Machine-learning estimates, not calculations

At the surrogate HSE06 level, the K_Zr-W_Zr complex in m-ZrO2 (remark: shallow levels aren't counted) shows a transition level for -1/-2 relative to the VBM of 3.65 eV.
According to estimated HSE06, interstitial O in the first coordination shell of the Fe_i defect in monoclinic HfO2 in P21/c (remark: shallow levels aren't counted) has a transition level for 0/-1 relative to the VBM of 3.13 eV.